Approximate values: calculated results with some random noise added.

For a system consisting of ZnTe/CdSe on InP(001), the approximate HSE06+SOC conduction-band edge of CdSe above that of ZnTe is -1.6 eV.
Here the conduction-band edge of In0.4375Al0.5625As above that of In0.625Al0.375As for the In0.625Al0.375As/In0.4375Al0.5625As heterojunction, (001) orientation, at the in-plane lattice constant of InP is given by approximate HSE06+SOC as about 0.12 eV.
With exchange and correlation described by approximate dielectric-dependent hybrid+SOC, the conduction-band edge of β-Ga2O3 above that of β-AlGaO3 for the β-AlGaO3/β-Ga2O3 heterojunction, (−201) orientation, at the in-plane lattice constant of β-Ga2O3 is -0.9 eV.
[approximate HSE06+SOC] The conduction-band edge of Ge above that of Si0.71875Ge0.28125 for Si0.71875Ge0.28125/Ge on Si0.5Ge0.5(001) is 0.47 eV.
For a system consisting of the Hg0.125Cd0.875S/Hg0.6875Cd0.3125S heterojunction, (001) orientation, at the in-plane lattice constant of InP, the approximate HSE06+SOC conduction-band edge of Hg0.6875Cd0.3125S above that of Hg0.125Cd0.875S is -0.90 eV.
Approximate HSE06+SOC predicts the conduction-band edge of Zn0.125Mg0.875S0.875Se0.125 above that of Hg0.0625Zn0.9375S0.1875Se0.8125 for Hg0.0625Zn0.9375S0.1875Se0.8125/Zn0.125Mg0.875S0.875Se0.125 on GaAs(001) to be 0.63 eV.
System: the In0.5Al0.5As0.8125Sb0.1875/AlAs0.0625Sb0.9375 heterojunction, (001) orientation, at the in-plane lattice constant of GaSb; functional: approximate HSE06+SOC; conduction-band edge of AlAs0.0625Sb0.9375 above that of In0.5Al0.5As0.8125Sb0.1875: about 0.79 eV.
With the approximate HSE06+SOC functional, the conduction-band edge of In0.625Al0.375As above that of ZnTe for the ZnTe/In0.625Al0.375As heterojunction, (110) orientation, at the in-plane lattice constant of AlP0.3125Sb0.6875 (remark: this method failed a lab check: barrier for electrons) works out to -1.4 eV.
The conduction-band edge of Si above that of Si0.75Ge0.25 that approximate HSE06+SOC assigns to the Si0.75Ge0.25/Si heterojunction, (110) orientation, at the in-plane lattice constant of Si is -0.18 eV.
For the conduction-band edge of In0.3125Al0.6875As0.5Sb0.5 above that of In0.75Al0.25As for In0.75Al0.25As/In0.3125Al0.6875As0.5Sb0.5 on GaP0.0625Sb0.9375(001), the approximate HSE06+SOC value is about 0.89 eV.
The approximate HSE06+SOC number for the conduction-band edge of Al0.3125Ga0.6875As above that of Al0.875Ga0.125As0.875P0.125 of the Al0.875Ga0.125As0.875P0.125/Al0.3125Ga0.6875As heterojunction, (110) orientation, at the in-plane lattice constant of GaAs is 0.20 eV.
